ML-r2SCAN+rVV10 predicts that TlAsSe2 (Cc) has a hole mass of 0.86 m₀. ML-r²SCAN predicts that ScNbO3 (P1) has a hole mass of 1.89 m₀. ML-r2SCAN+rVV10 predicts that ScIrS3 (C2/m) has a hole mass of 0.87 m₀. ML-r2SCAN+rVV10 gives Se14H14S2 (P21) a hole mass of 3.09 m₀. ML-r²SCAN gives Li6BeZnTe3O2 (I4/mmm) a hole mass of 0.65 m₀. ML-r2SCAN+rVV10 gives Rb2CoTe2 (Ibam) a hole mass of 3.3 m₀. ML-r2SCAN+rVV10 gives Tl3BiI4Cl2 (C2) a hole mass of 0.87 m₀. ML-r²SCAN gives LaCuTa2O7Cl (P21/c) a hole mass of 5.4 m₀. ML-r²SCAN predicts that HoGaCr2S6 (P21) has a hole mass of 2.32 m₀. ML-r²SCAN gives Nd5As2O10Cl (C2/m) a hole mass of 5.2 m₀. ML-r²SCAN predicts that KAgSi2O5 (Pna21) has a hole mass of 10.3 m₀. ML-r2SCAN+rVV10 gives Rb3AsSe4 (I-43m) a hole mass of 1.98 m₀. ML-r2SCAN+rVV10 gives UBi4IrS14 (P-1) a hole mass of 2.25 m₀. ML-r²SCAN predicts that CaBeB2O5 (P21/c) has a hole mass of 7.2 m₀. ML-r²SCAN predicts that FrCd4As2P (P4/mmm) has a hole mass of 0.57 m₀. ML-r2SCAN+rVV10 predicts that HgSb2F12 (R-3) has a hole mass of 13.7 m₀.